Output of a DFT surrogate for possibly hypothetical materials.

Calculations on Th<sub>2</sub>H<sub>2</sub>TeSe<sub>2</sub> (#166) with ML-r²SCAN + SOC yield a SOC-corrected r2SCAN band gap of 2.4 eV. With ML-r²SCAN + SOC, we obtain for KHN3O2 (P3112) a SOC-corrected r2SCAN band gap of 3.0 eV. Calculations on La<sub>3</sub>AlGeS<sub>6</sub>O<sub>2</sub> (#36) with ML-r²SCAN + SOC yield a SOC-corrected r2SCAN band gap of 2.4 eV. With ML-r²SCAN + SOC, we obtain for YErO<sub>4</sub> (#15) (remark: 4f levels left out) a SOC-corrected r2SCAN band gap of 4.5 eV. Calculations on LaAsSb<sub>3</sub> (#14) with ML-r²SCAN + SOC yield a SOC-corrected r2SCAN band gap of 0.1 eV. With ML-r²SCAN + SOC, we obtain for BaMg3(P2O7)2 (P21/c) a SOC-corrected r2SCAN band gap of 6.2 eV. Calculations on Li<sub>2</sub>H<sub>3</sub>KN<sub>4</sub>O<sub>4</sub> (#14) with ML-r²SCAN + SOC yield a SOC-corrected r2SCAN band gap of 3.6 eV. With ML-r²SCAN + SOC, we obtain for BiMoO<sub>4</sub>Cl (#11) a SOC-corrected r2SCAN band gap of 3.0 eV. With ML-r²SCAN + SOC, we obtain for InSmHfF6 (C2) (remark: 4f levels left out) a SOC-corrected r2SCAN band gap of 3.5 eV. Calculations on Hf<sub>2</sub>Ni<sub>2</sub>InSb (#122) with ML-r²SCAN + SOC yield a SOC-corrected r2SCAN band gap of 0.4 eV. Calculations on SrCaAsCl (#160) with ML-r²SCAN + SOC yield a SOC-corrected r2SCAN band gap of 1.7 eV. Calculations on ThCl3F (C2/m) with ML-r²SCAN + SOC yield a SOC-corrected r2SCAN band gap of 4.4 eV. With ML-r²SCAN + SOC, we obtain for P3N5 (C2/c) a SOC-corrected r2SCAN band gap of 4.0 eV. With ML-r²SCAN + SOC, we obtain for Rb<sub>3</sub>ScF<sub>6</sub> (#225) a SOC-corrected r2SCAN band gap of 7.0 eV. With ML-r²SCAN + SOC, we obtain for CsLi<sub>2</sub>ScCl<sub>6</sub> (#5) a SOC-corrected r2SCAN band gap of 4.6 eV. Calculations on KCaGaF<sub>6</sub> (#61) with ML-r²SCAN + SOC yield a SOC-corrected r2SCAN band gap of 7.3 eV. Calculations on Zn<sub>2</sub>Sn<sub>2</sub>AsP<sub>3</sub> (#12) with ML-r²SCAN + SOC yield a SOC-corrected r2SCAN band gap of 0.8 eV. Calculations on Na<sub>3</sub>Ag<sub>3</sub>As<sub>2</sub> (#166) with ML-r²SCAN + SOC yield a SOC-corrected r2SCAN band gap of 0.5 eV. With ML-r²SCAN + SOC, we obtain for Ge<sub>2</sub>SiSe<sub>6</sub> (#72) a SOC-corrected r2SCAN band gap of 1.2 eV. With ML-r²SCAN + SOC, we obtain for LaKAsF (#129) a SOC-corrected r2SCAN band gap of 1.1 eV. Calculations on CaZn<sub>3</sub>Mo<sub>4</sub>Se<sub>16</sub> (#1) with ML-r²SCAN + SOC yield a SOC-corrected r2SCAN band gap of 1.0 eV. Calculations on NaSiO(OH)<sub>3</sub> (#198) with ML-r²SCAN + SOC yield a SOC-corrected r2SCAN band gap of 5.8 eV. Calculations on CsPN<sub>2</sub> (#15) with ML-r²SCAN + SOC yield a SOC-corrected r2SCAN band gap of 3.9 eV. With ML-r²SCAN + SOC, we obtain for Sr<sub>2</sub>OsN<sub>4</sub> (#11) a SOC-corrected r2SCAN band gap of 2.2 eV.